Estimates from a network trained on simulations for materials that may not exist (not first-principles results):

Crystal, Symmetry, Theory, Effective mass of electrons [m₀]
Ba2AlMo4(P2O7)4, P1, ML-r2SCAN+U, 23
Ca2NdNbO6, P21/c, ML-r²SCAN, 1.2
indium aluminum fluoride (InAlF4), P4/mbm, ML-r2SCAN+rVV10, 0.6
rubidium zinc oxide (Rb2ZnO2), P21/c, ML-r²SCAN, 0.4
gallium aluminum tin oxide (Ga2Al2SnO8), Pbam, ML-r2SCAN+rVV10, 0.3
BaIr6O4(AsO4)4, P-1, ML-r²SCAN, 2.3
C12H9Ag3Bi2N2O12, P-1, ML-r2SCAN+rVV10, 5
cobalt copper fluoride (Co2CuF6), P-6c2, ML-r2SCAN+U, 9
La3TiLuS7, P1, ML-r²SCAN, 3
Na2CrCl4, P21/c, ML-r2SCAN+U, 8
gallium rhodium selenide (GaRhSe3), R3m, ML-r2SCAN+rVV10, 0.5
SrYCuS3, Cmcm, ML-r²SCAN, 0.7
lanthanum vanadium oxide (La3VO7), P1, ML-r²SCAN, 15
PbHg2F6, Cmce, ML-r²SCAN, 0.8
calcium zinc mercury oxide (Ca2ZnHg2O5), C2/c, ML-r²SCAN, 0.6
Mn2Te4O11, P21/c, ML-r²SCAN, 6